Formula; Symmetry; Method; Remark; Predicted band gap [eV]
Ba7P32SnO56; C2; ML-HSE06; -; 3.76
ZrOs3Pb4F24; P-1; ML-HSE06; -; 2.23
RbNa2I3; Cmcm; ML-GW (G0W0@HSE06); -; 6.33
Ca2ErLuH2O8; Cc; ML-HSE06; 4f levels left out; 5.76
NdOI; P4/nmm; ML-HSE06; 4f levels left out; 4.65
PbAu2F12; P1; ML-GW (G0W0@r²SCAN); -; 4.27
AlRuO4; Cmmm; ML-HSE06; -; 1.24
NASICON-type RbTi2(PO4)3; -; ML-HSE06; -; 4.41
Mg3FeSi4O12; Pm; ML-HSE06; -; 3.80
PdMn7W12Se48; P1; ML-HSE06; -; 0.11
CaGeW3O12; R-3; ML-GW (G0W0@HSE06); -; 7.04
Cs16Ag7Sb8YBr48; R3; ML-HSEsol; -; 1.81